Surrogate-model predictions

We ran estimated r²SCAN on carbon-vacancy-assisted migration of carbon-site molybdenum in 3C-SiC (triply positive) and found that its migration barrier is 5.89 eV. When iron interstitial migration in rutile SnO2 (doubly positive) is calculated with ML-predicted HSE, the migration barrier is 0.5 eV. We ran ML-estimated HSE on Te on O's site next to interstitial Fe in anatase TiO2 (space group I41/amd) and found that its binding energy Eb (Te_O[0] + Fe_i[2+] ⇌ (Te_O–Fe_i)[2+], energy cost of separating the pair) is 0.27 eV. When Y on Ga's site next to interstitial H in wurtzite GaN (space group P63mc) is calculated with estimated HSE (remark: shallow levels aren't counted), the (+/-) CTL below the CBM is 0.37 eV. When the nitrogen–nickel complex (N_O–Ni_i) in zircon-type ZrSiO4 is calculated with ML-estimated HSE (remark: shallow levels aren't counted), the (7+/3+) CTL above the VBM is 0.3 eV. We ran estimated HSE on As on W's site next to Mg on W's site in 2H-WS2 (space group P63/mmc) (remark: shallow levels aren't counted) and found that its (2-/3-) CTL above the VBM is 1.13 eV. We ran surrogate HSE on the sulfur–titanium complex (S_O–Ti_Al) in θ-Al2O3 (remark: shallow levels aren't counted) and found that its (0/-) CTL above the VBM is 5.51 eV. When B migration by the vacancy mechanism in Y2O3 (space group Ia-3) (bixbyite, on Y's site, paired with a vacancy of Y, charge -3) is calculated with ML-r²SCAN, the migration barrier is 2.37 eV. When gallium on the indium site complexed with an interstitial vanadium atom in bixbyite In2O3 (space group Ia-3, no. 206) is calculated with ML-estimated HSE (remark: shallow levels aren't counted), the (3+/2+) CTL below the CBM is 0.55 eV. We ran ML-HSE on Mn on Hf's site next to Na on Hf's site in monoclinic HfO2 (space group P21/c) and found that its binding energy Eb (Mn_Hf[+] + Na_Hf[-] ⇌ (Mn_Hf–Na_Hf)[0], energy cost of separating the pair) is 0.92 eV. When Hf on Zn's site next to Zr on Zn's site in zinc-blende ZnSe (space group F-43m) is calculated with ML-estimated HSE, the binding energy Eb (EF at the CBM, energy cost of separating the pair) is 0.14 eV. We ran surrogate HSE on the beryllium–magnesium complex (Be_Zr–Mg_Zr) in monoclinic ZrO2 (space group P2_1/c, no. 14) (remark: shallow levels aren't counted) and found that its (+/0) CTL above the VBM is 0.63 eV. When the tin–tantalum complex (Sn_Al–Ta_Al) in wurtzite AlN (space group P6_3mc, no. 186) is calculated with ML-estimated HSE (remark: shallow levels aren't counted), the (0/-) CTL below the CBM is 0.83 eV. We ran ML-estimated HSE on the iodine–phosphorus complex (I_N–P_Si) in β-Si3N4 (remark: shallow levels aren't counted) and found that its (3+/+) CTL above the VBM is 1.8 eV. We ran estimated HSE on the arsenic–potassium complex (As_O–K_Sr) in tetragonal SrTiO3 (space group I4/mcm, no. 140) and found that its binding energy Eb (As_O[5+] + K_Sr[-] ⇌ (As_O–K_Sr)[4+], energy cost of separating the pair) is 0.29 eV. We ran surrogate HSE on the carbon–nitrogen complex (C_O–N_i) in low quartz (SiO2) (remark: shallow levels aren't counted) and found that its (-/3-) CTL above the VBM is 6.81 eV.